Predictions of a model fitted to DFT for possibly hypothetical materials (not first-principles results):

* BiFO2 (space group P4/mmm, tetragonal): ML-DFT (r2SCAN) predicted band gap in the presence of spin-orbit coupling 0.02 eV
* Mo15N16NiPdY3 (space group P2_13, cubic): ML-DFT (r2SCAN) predicted band gap in the presence of spin-orbit coupling 0.00 eV